Machine-learning estimates, not calculations

| compound | space group | system | functional | result |
|---|---|---|---|---|
| wurtzite GaN | P63mc | Zn substituting for Ga in the first coordination shell of one Ta atom in place of a host Ga atom | ML-HSE06 | binding energy for Ta_Ga(+1) + Zn_Ga(-1) → Ta_Ga–Zn_Ga(0) 0.65 eV |
| anatase (TiO2) | - | Ge replacing a Ti atom paired with a H_i interstitial | ML-predicted HSE06 | binding energy in the neutral charge state 0.1 eV |
| Si-I | - | vanadium interstitial neighboring a C interstitial | ML-estimated HSE06 | binding energy (positive if they attract) (C_i(0) + vanadium_i(0) → C_i–vanadium_i(0)) 2.29 eV |
| HfZrO4 | Pc | Te on O's site next to interstitial Na, an ordered alloy | estimated HSE06 | binding energy (Fermi level at the host's own trapped hole's level) -0.86 eV |
| wurtzite AlN | P63mc | nearest-neighbor pair of a Cl atom at an interstitial site and a N vacancy | ML-estimated HSE06 | energy lowering upon pairing, v_N(0) + Cl_i(-1) → v_N–Cl_i(-1) 1.81 eV |
| zinc-blende ZnS | F-43m | O_i-O_i complex | ML-HSE06 | binding energy when E_F lies at the valence band's top 0.42 eV |
| monoclinic ZrO2 | P21/c | nearest-neighbor pair of a Be atom at an interstitial site and Ba on the Zr site | ML-predicted HSE06 | binding energy, neutral complex from neutral partners 6.58 eV |
| c-BN | - | complex of lithium at a boron site and a C_i interstitial | estimated HSE06 | fixed-charge binding energy for Li_B(0) + C_i(+2) → Li_B–C_i(+2) 2.99 eV |
| α-quartz SiO2 | - | 1NN complex of B occupying one Si site with a vacancy left by a missing Si atom | surrogate HSE06 | binding energy of the complex formed via B_Si(-1) + v_Si(0) → B_Si–v_Si(-1) 0.84 eV |
| rutile SnO2 | P42/mnm | C_Sn-Cr_i complex | ML-HSE06 | fixed-charge binding energy for C_Sn(0) + Cr_i(0) → C_Sn–Cr_i(0) 2.11 eV |
| orthorhombic Si2N2O | - | H_i interstitial beside a vacant Si site | ML-predicted HSE06 | pair binding energy (v_Si(-2) + H_i(+1) → v_Si–H_i(-1)) 3.95 eV |
| α-Al2O3 | R-3c | Na_Al-Zn_Al pair | estimated HSE06 | binding energy (attraction positive) for Na_Al(-1) + Zn_Al(-1) → Na_Al–Zn_Al(-2) 0.02 eV |
| zinc-blende GaAs | - | nearest-neighbor pair of Sn substituting for Ga and a Mo atom occupying a Ga site | surrogate HSE06 | binding energy (positive if they attract) (Fermi level at the conduction band's bottom) 0.32 eV |
| tetragonal SrTiO3 | - | Br-on-O substitution immediately neighbouring S on the O sublattice | estimated HSE06 | Fermi-level-dependent binding energy at mid-gap 0.03 eV |
| zinc-blende SiGe | - | substitutional As on the Ge site directly beside one Na atom in place of a host Si atom, an ordered alloy | ML-estimated HSE06 | energy lowering upon pairing, As_Ge(+1) + Na_Si(-1) → As_Ge–Na_Si(0) 1.23 eV |
| β-Ga2O3 | - | As on O's site next to Ge on Ga's site | surrogate HSE06 | binding energy for As_O(+1) + Ge_Ga(+1) → As_O–Ge_Ga(+2) -0.28 eV |